Machine-learning estimates.

When the interface of β-Al1.5In0.25Ga0.25O3 with β-Al0.5In0.25Ga1.25O3 (substrate: β-AlGaO3(−201)) is calculated with an ML model of a dielectric-dependent hybrid + SOC (remark: this method failed a lab check), the valence-band offset (β-Al1.5In0.25Ga0.25O3 minus β-Al0.5In0.25Ga1.25O3) is -0.34 eV. When LaScO3/Na0.5Ag0.5TaO3 on KTaO3(001) is calculated with an ML model of a dielectric-dependent hybrid + SOC (remark: this method failed a lab check), the valence-band offset (LaScO3 minus Na0.5Ag0.5TaO3) is -0.41 eV. When the interface of Ba0.5Pb0.5SnO3 with CaHfO3 (substrate: LaScO3(001)) is calculated with an ML model of a dielectric-dependent hybrid + SOC (remark: this method failed a lab check), the valence-band offset (Ba0.5Pb0.5SnO3 minus CaHfO3) is 0.38 eV. When the interface of La0.5Y0.5ScO3 with NaNbO3 (substrate: SrTiO3(001)) is calculated with an ML model of a dielectric-dependent hybrid + SOC (remark: this method failed a lab check), the valence-band offset (La0.5Y0.5ScO3 minus NaNbO3) is 0.12 eV.